Values estimated by a neural network for known or invented materials (not first-principles results).

We ran ML-DD-RSH-CAM on Se vacancy in Ag2AlBSe4 (I-4) (remark: further charges may be stable) and found that its (-/0) defect level above the top of the valence band is 2.1 eV.

We ran ML-r2SCAN, quasi-harmonic to first order on FeSO4 (Cmcm) and found that its mean linear thermal expansion coefficient at 300 K from r2SCAN is 13 ppm/°C.

When Rh(111) on TaC(110) (rock salt structure) is calculated with ML-r2SCAN+rVV10 (remark: this method failed a lab check), the work of separation (WoS) is 5.1 J/m2.

We ran ML-DFT (r2SCAN) on Al2SiO (I-42d) and found that its E_form is -0.9 eV/atom.

We ran ML-r2SCAN+rVV10 with HSE06 band edges on the Re (0001)/ilmenite-structured MgTiO3 (10−14) interface and found that its n-type Schottky barrier is 1.1 eV.

We ran ML-r2SCAN+rVV10 on NiScAlS4 (Cc) and found that its effective mass of holes is 1.4 m0.

We ran ML-r2SCAN+rVV10 on Ba4SmGdIn2Te10 (R3) and found that its total (electronic + ionic) dielectric constant is 16.

We ran ML-r2SCAN+rVV10 on C6H16Li2N2O12 (P-1) and found that its effective mass of holes is 13 m0.

We ran ML-DFT (r2SCAN) on Cr2Sb2SeS (P-3) (remark: without LO-TO splitting) and found that its highest optical phonon frequency at Γ is 317 cm-1.

We ran ML-r2SCAN+rVV10 on RbNaSe4 (P212121) (temperature: 300) and found that its κL (avg., isotopically pure, 300 K, r2SCAN-BTE) is 0.5 W m-1 K-1.

When La6Be3Ge3S17(10-10) (P63/m) (from the bulk band edges) is calculated with ML-r2SCAN+rVV10, the ionization potential is 5.2 eV.

We ran ML-r2SCAN+rVV10 on Ti5Si3 (10-10) covered by Pt (100), lattice match 2 (remark: this method failed a lab check) and found that its work of interfacial separation is 6.2 J/m2.

We ran ML-DFT (r2SCAN) on the Al(B) alloy at 450 K and found that its ΔG_seg (bulk → GB) is -0.9 eV.

When Ta2V2Co (I4/mmm) is calculated with ML-r2SCAN+rVV10, the bulk elastic modulus is 213 GPa.

When Cs2CdAu4S4 (P4mm) is calculated with ML-DFT (r2SCAN) (remark: without LO-TO splitting), the highest optical phonon frequency at Γ is 364 cm-1.

When Zr7Sc4Fe12Cu (P4/mmm) is calculated with ML-DFT (r2SCAN), the estimated VBM–CBM gap is 0.0 eV.

We ran ML-DFT (r2SCAN) on Dy3Co3Cu (Cmcm) (remark: without LO-TO splitting) and found that its highest optical phonon frequency at Γ is 242 cm-1.

When Sb on Ge's site in ZnIn2GeAs4 (I-42m) is calculated with an ML model of the study of a defect (r2SCAN, against HSE06's band edges) (remark: further charges may be stable), the defect formation energy for a midgap Fermi level, minimized over the allowed atomic chemical potentials is 0.5 eV.

We ran ML-DFT (r2SCAN) on crystalline Cu on amorphous ZrO2 (remark: a learned potential made the glass; this method failed a lab check) and found that its effective work function is 4.2 eV.

When the single-layer α-In2Se3 (tetrahedral In down)/NiSi2 (110) interface is calculated with ML-r2SCAN+rVV10, the Wad (unrelaxed) is 0.3 J/m2.

We ran ML-hybrid DFT (HSE06) on W on Ta's site in CaAlTaO5 (C2/c) (remark: further charges may be stable) and found that its (0/+) defect level above the top of the valence band is 3.8 eV.

When a neutral oxygen vacancy (V_O) in Ba4Zr3TeO13 (R3m) (under oxygen-rich conditions) is calculated with ML-r2SCAN+U, the formation energy E_f is 3.1 eV.

We ran ML-HSE06 + spin-orbit coupling on the GaAs–Si0.59375Ge0.34375Sn0.0625 heterointerface, strained to GaAs (110) (remark: this method failed a lab check) and found that its CBO (second layer − the first layer) is -0.2 eV.

We ran ML-r2SCAN with HSE06's shift on amorphous tungsten zirconium niobium oxide (W0.36Zr0.34Nb0.3O2.51) (remark: a learned potential made the glass; this method failed a lab check) and found that its estimated Tauc gap energy ET is 4.1 eV.